Approximate values: calculated results with some random noise added.

Based on approximate DFT-HSE06, the metastable (2−/−) double acceptor level above the valence band for Hf on Zr's site next to interstitial O in monoclinic ZrO2 (P21/c) is estimated at 1.9 eV.
Based on approximate DFT-r2SCAN, the metastable (3−/2−) triple acceptor level above the valence band for N on O's site next to a vacancy of Ga in InGaZnO4 (P2/m, an ordered alloy) is estimated at 1.51 eV.
Q: What is the approximate DFT-r2SCAN metastable (0/+) donor level above the valence band for cadmium on the indium site complexed with a phosphorus vacancy in zinc blende InP? A: 0.44 eV.
For a system consisting of arsenic on the silicon site complexed with arsenic on the silicon site in α-quartz SiO2 (P3_221) (remark: the host may rearrange around As_Si–As_Si(-2)), the approximate DFT-HSE06 metastable (2−/−) double acceptor level above the valence band is 4.10 eV.
Result for Al on Zn's site next to a vacancy of Te in ZnTe (F-43m) (remark: the host may rearrange around Al_Zn–v_Te(0); the host may rearrange around Al_Zn–v_Te(-1); Al_Zn–v_Te can rearrange into a lower defect), approximate DFT-HSE06 level, metastable acceptor ionization energy (−/0): about 1.0 eV.
In the approximate DFT-HSE06 description of magnesium at a substitutional site complexed with magnesium at a substitutional site in cubic diamond (C), the metastable (0/+) donor level above the valence band is 0.91 eV.
For reference, the approximate DFT-HSE06 metastable acceptor ionization energy (−/0) for lanthanum on the hafnium site complexed with scandium on the hafnium site in monoclinic HfO2 (P2_1/c) (remark: the host may rearrange around La_Hf–Sc_Hf(0)) is about 1.00 eV.
